Machine-learning estimates, not calculations

Formula; Method; Remark; Result
film of Rh2P(111) [Fm-3m] on NiSi(011) [Pnma]; estimated r²SCAN+rVV10; -; interface separation energy 2.91 J/m^2
film of NdZn(110) [Pm-3m] on YSi2(11-20) [P6/mmm]; estimated r²SCAN+rVV10; -; interface separation energy 1.93 J/m^2
P63/mmc Zr(0001) on P63/mmc AgCoO2(10-10); estimated r²SCAN+rVV10; this method failed a lab check: work of separation; interface separation energy 4.05 J/m^2
film of Hf(10-10) [P63/mmc] on AgI(100) [F-43m]; estimated r²SCAN+rVV10; this method failed a lab check: work of separation; interface separation energy 1.89 J/m^2
Pm-3m FeCo(110) on I4/mmm SrGa4(112); estimated r²SCAN+rVV10; -; interface separation energy 2.67 J/m^2
film of Rh2P(111) [Fm-3m] on Al(111) [Fm-3m]; estimated r²SCAN+rVV10; -; interface separation energy 3.02 J/m^2
SnO2-terminated BaSnO3(001)/Cu3Au(111) interface; estimated r²SCAN+rVV10; this method failed a lab check: a work of adhesion's change between two substrates; work of interfacial separation per unit area 1.44 J/m^2
Fm-3m Ir(110) on R3m MoS2(0001); estimated r²SCAN+rVV10; this method failed a lab check: work of separation; interface separation energy 2.05 J/m^2
film of Sr3BiN(110) [Pm-3m] on ZnSnSb2(110) [I-42d]; estimated r²SCAN+rVV10; -; interface separation energy 0.89 J/m^2
film of Cu(111) [Fm-3m] on Ga(001) [Cmce]; estimated r²SCAN+rVV10; -; interface separation energy 2.49 J/m^2
ZnAl2O4(001)/Na(110) interface; estimated r²SCAN+rVV10; this method failed a lab check: a work of adhesion's change between two substrates; work of interfacial separation per unit area 1.14 J/m^2
Fm-3m Ir(110) on Cmcm ZrSi2(001); estimated r²SCAN+rVV10; -; interface separation energy 5.07 J/m^2